Machine-learning estimates, not calculations

| Compound | Functional | Remark | Work of separation [J/m^2] |
|---|---|---|---|
| Im-3m Li(100) on Pnnm FeP2(101) | estimated r²SCAN+rVV10 | this method failed a lab check: work of separation | 2.34 |
| cubic TbAs(100)/cubic Rh(110) stack | estimated r²SCAN+rVV10 | - | 3.08 |
| P6/mmm ScB2(0001) on P6422 TaSi2(0001) | estimated r²SCAN+rVV10 | - | 4.97 |
| cubic Fe(110)/hexagonal Ru(0001) stack | estimated r²SCAN+rVV10 | - | 5.53 |
| cubic Pd13Te3(100)/orthorhombic TaB(010) stack | estimated r²SCAN+rVV10 | - | 5.46 |
| tetragonal TiH2(101)/tetragonal CaCrO4(110) stack | estimated r²SCAN+rVV10 | this method failed a lab check: work of separation | 1.23 |
| orthorhombic NiSi(011)/orthorhombic Ca2GeO4(100) stack | estimated r²SCAN+rVV10 | this method failed a lab check: work of separation | 1.37 |
| tetragonal YVO4(110)/hexagonal Ba4Ta2O9(0001) stack | estimated r²SCAN+rVV10 | - | 0.84 |